Machine-learning estimates, not calculations

| formula | symmetry | system | method | result |
|---|---|---|---|---|
| wurtzite AlN | #186 | defect pair of a Ta substitutional on Al and a Lu substitutional on Al | ML-predicted HSE06 | Eb (Lu_{Al}× + Ta_{Al}• -> (Lu_{Al}–Ta_{Al})•, positive if bound) 0.29 eV |
| hexagonal BN | - | defect pair of Na at an interstitial site and a Ga substitutional on N | surrogate HSE06 | Eb (Ga_{N}•• + Na_{i}• -> (Ga_{N}–Na_{i})•••, positive if bound) -0.71 eV |
| diamond-cubic Ge | #227 | defect pair of Zn on a lattice site and Si on a lattice site | ML-HSE06 | Eb (neutral pair from neutral constituents, positive if bound) -0.05 eV |
| HfZrO4 | Pc | B on Hf's site next to La on Zr's site, an ordered alloy | surrogate HSE06 | Eb (B_{Hf}′′′ + La_{Zr}′ -> (B_{Hf}–La_{Zr})′′′′, positive if bound) 0.11 eV |
| wurtzite ZnO | P63mc | Cl on O's site next to Ta on Zn's site | estimated HSE06 | Eb (Cl_{O}• + Ta_{Zn}• -> (Cl_{O}–Ta_{Zn})••, positive if bound) -0.73 eV |
| zinc blende SiGe | #216 | defect pair of an Y substitutional on Si and a Ni substitutional on Ge, alloy with ordered site occupancy | estimated HSE06 | Eb (Ni_{Ge}× + Y_{Si}• -> (Ni_{Ge}–Y_{Si})•, positive if bound) 1.16 eV |
| monoclinic ZrO2 | - | defect pair of a S substitutional on O and a Nb substitutional on Zr | ML-estimated HSE06 | Eb (neutral pair from neutral constituents, positive if bound) 0.31 eV |
| beta-Ga2O3 | C2/m | Ba on Ga's site next to F on O's site | ML-predicted HSE06 | Eb (Ba_{Ga}× + F_{O}• -> (Ba_{Ga}–F_{O})•, positive if bound) 0.74 eV |